Learned estimates of DFT results for materials that may not exist

Q: What does ML-r2SCAN meta-GGA give for Nb₀.₄₆Ta₀.₄₅Bi₀.₀₉O₂.₄₁ glass (remark: a learned potential made the glass)?
A: The static relative permittivity is 22.

Task: estimate the ML-r2SCAN meta-GGA result for Ga3Ag on amorphous Al2O3 (remark: a learned potential made the glass).
Answer: rigid work of separation 0.6 J/m^2

Task: estimate the ML-r2SCAN meta-GGA result for a (001) slab of Pd-Sc-Zn compound Pd₂Sc₁₁Zn₇ [I4/mmm, No. 139].
Answer: specific surface energy 1.4 J/m^2

Task: estimate the ML-r²SCAN+rVV10 result for a NdHg(100)/CuGaS₂(110) junction (remark: this method failed a lab check).
Answer: W_sep 2.4 J/m^2

Q: What does ML-r²SCAN+rVV10 on a learned potential's paths give for interstitial oxygen diffusion in Bi₅O₆ (bismuth oxide) [C2/m, No. 12] (path: the easiest)?
A: The E_m is 0.8 eV.

Task: estimate the ML-r2SCAN meta-GGA result for Rb₂GaAlS₄ (rubidium gallium aluminum sulfide) [Fddd, No. 70].
Answer: static relative permittivity 7

Task: estimate the ML-r2SCAN meta-GGA result for a (010) slab of NaAsS₂ [C2/c, No. 15].
Answer: ionization potential 5.2 eV

Q: What does ML-r²SCAN+rVV10 give for boron-nitrogen-hydrogen glass (43 at.% B, 21 at.% N and 36 at.% H, 2.744 g/cc) (remark: a learned potential made the glass)?
A: The formation energy per atom (E_form) is -0.2 eV atom⁻¹.

Task: estimate the ML-HSE06 hybrid DFT result for a neutral Te vacancy in Mg2AlSiTe4 [P-3m1] (Te-rich).
Answer: formation enthalpy 2.5 eV

Q: What does ML-r²SCAN+rVV10 give for NaMg₂GaTe₄ (sodium magnesium gallium telluride) [Pmn2₁, No. 31]?
A: The estimated band gap E_g is 2.3 eV.

Task: estimate the ML-r²SCAN+rVV10 result for CaLaAgSe₃ (calcium lanthanum silver selenide) [P2₁/m, No. 11] (evaluated at temperature T = 300 K).
Answer: κ_L (isotopically pure) 1.4 W/m-K

Task: estimate the ML-r2SCAN meta-GGA result for largely disordered PtSc on amorphous HfO2 (remark: a learned potential made the glass; this method failed a lab check).
Answer: WF_eff 3.6 eV

Q: What does ML-GGA-PBEsol give for SrMg2FeAg3Os3 [P-6m2]?
A: The bulk elastic modulus is 110 GPa.

Task: estimate the ML-HSE06 with spin–orbit coupling result for SnBi₂Te₄ (tin bismuth telluride) [R3̄m, No. 166].
Answer: hole eff. mass 0.16 m_e

Task: estimate the ML-r²SCAN+D3 result for Te₀.₄₈Se₀.₃₂Si₀.₁₃Ge₀.₀₇ glass (remark: a learned potential made the glass).
Answer: formation energy per atom (ΔE_f) -0.1 eV atom⁻¹

Task: estimate the ML-r2SCAN meta-GGA result for a (110) slab of HgInGaSnP₄ [I4̄, No. 82].
Answer: specific surface energy 0.7 J/m^2

Task: estimate the ML-r2SCAN meta-GGA result for Re on InAlAs2(001).
Answer: specific interfacial energy 1.5 J/m^2

Task: estimate the ML-r2SCAN meta-GGA result for RhPtZn₄Ge₂ (rhodium platinum zinc germanide) [P6̄m2, No. 187].
Answer: estimated band gap E_g 0.0 eV

Q: What does ML-r²SCAN+rVV10 with HSE06 band edges give for ML GaS on a CuZn(110) electrode (remark: this method failed a lab check)?
A: The n-type SBH is 0.9 eV.

Task: estimate the ML-r²SCAN with HSE06 band edges result for a CaAg/ZnO(0001) Schottky contact (remark: this method failed a lab check).
Answer: n-type SBH -0.3 eV

Q: What does ML-HSE06 hybrid DFT give for Ba₂Sr₅Ca₂B₆N₁₂ [Cmce, No. 64]?
A: The estimated band gap E_g is 3.4 eV.

Task: estimate the ML-HSE06 with spin–orbit coupling result for the junction between Al₀.₆₈₇₅In₀.₃₁₂₅P and Ga₀.₈₇₅Al₀.₁₂₅As on a (001) GaAs₀.₇₅P₀.₂₅ substrate (remark: this method failed a lab check).
Answer: conduction band offset of the second layer with respect to the first layer 0.2 eV

Q: What does ML-r²SCAN+rVV10 give for CsBiCdI₆ (cesium bismuth cadmium iodide) [I4̄2m, No. 121]?
A: The electron effective mass m* is 0.7 m_e.

Q: What does ML-RPBE give for a (211) slab of Li₄Sc₂Si₄Ni₅ [Fd3̄m, No. 227]?
A: The hydrogen adsorption energy calculated with the RPBE functional is -0.7 eV.